Surrogate-model predictions

Within ML-predicted r²SCAN, Sb interstitial migration in fluorite-type CaF<sub>2</sub> (No. 225) (triply positive) is found to have a migration barrier of 2.08 eV. Within surrogate r²SCAN, Ge interstitial migration in wurtzite GaN (No. 186) (net charge 0) is found to have a migration barrier of 1.08 eV. O migration by the vacancy mechanism in CdTe (F-43m) (zinc-blende, on Te's site, paired with a vacancy of Te, charge -2) was studied in ML-predicted r²SCAN, where its migration barrier equals 1.82 eV. Within estimated r²SCAN, Pd migration by the interstitial mechanism in WS2 (P63/mmc) (bulk 2H, charge +2) is found to have a migration barrier of 1.03 eV. Within ML-r²SCAN, Fe migration by the interstitial mechanism in Cu2O (Pn-3m) (cuprite, charge +3) is found to have a migration barrier of 0.58 eV. Within surrogate HSE, As interstitial migration in zircon-type ZrSiO<sub>4</sub> (No. 141) (singly positive) is found to have a migration barrier of 0.69 eV. C interstitial migration in tetragonal ZrO<sub>2</sub> (No. 137) (net charge +4) was studied in ML-estimated HSE, where its migration barrier equals 1.48 eV. Within estimated r²SCAN, Ge interstitial migration in tetragonal SrTiO<sub>3</sub> (No. 140) (doubly positive) is found to have a migration barrier of 1.02 eV.